Properties predicted by machine learning for possibly hypothetical materials

ML-r2SCAN+rVV10 and r2SCAN run on orthorhombic scandium oxyhydroxide in No. 36 finished: square of the largest thickness-shear coupling factor k = 8.2 %
ML-DFT (r2SCAN) run on orthorhombic Li2ZnTiO4 in No. 31 finished: square of the largest thickness-shear coupling factor k = 14.8 %
ML-DFT (r2SCAN) run on LaFeMoO6 in P312 finished: square of the largest thickness-shear coupling factor k = 2.1 %
ML-DFT (r2SCAN) run on monoclinic TiCoAsRuO8 in No. 4 finished: square of the largest thickness-shear coupling factor k = 1.8 %
ML-r2SCAN+rVV10 and r2SCAN run on orthorhombic Bi3GaS6 in No. 36 finished: square of the largest thickness-shear coupling factor k = 11.2 %
ML-r2SCAN+rVV10 and r2SCAN run on BeCdSe2 in P-4m2 finished: square of the largest thickness-shear coupling factor k = 0.5 %
ML-r2SCAN+U and HSE06 run on orthorhombic Ba5In6O14 in No. 36 finished: square of the largest thickness-shear coupling factor k = 1.6 %
ML-r2SCAN+U and HSE06 run on Fr2VOF6 in Cc finished: square of the largest thickness-shear coupling factor k = 3.1 %
ML-r2SCAN+rVV10 and r2SCAN run on orthorhombic BaSrMgP2 in No. 36 finished: square of the largest thickness-shear coupling factor k = 9.8 %
ML-r2SCAN+rVV10 and r2SCAN run on defect chalcopyrite HgAl2Te4 finished: square of the largest thickness-shear coupling factor k = 1.4 %
ML-DFT (r2SCAN) run on monoclinic BiGa3O6 in No. 8 finished: square of the largest thickness-shear coupling factor k = 18.3 %
ML-DFT (r2SCAN) run on orthorhombic Cu3PTe4 in No. 31 finished: square of the largest thickness-shear coupling factor k = 0.2 %
ML-r2SCAN+U and HSE06 run on CrV3MoO12 in C2 finished: square of the largest thickness-shear coupling factor k = 1.5 %
ML-DFT (r2SCAN) run on orthorhombic SrCdAu4F16 in No. 43 finished: square of the largest thickness-shear coupling factor k = 0.4 %
ML-DFT (r2SCAN) run on orthorhombic KNaAuSb in No. 38 finished: square of the largest thickness-shear coupling factor k = 0.9 %
ML-DFT (r2SCAN) run on monoclinic YV3O9 in No. 9 finished: square of the largest thickness-shear coupling factor k = 1.0 %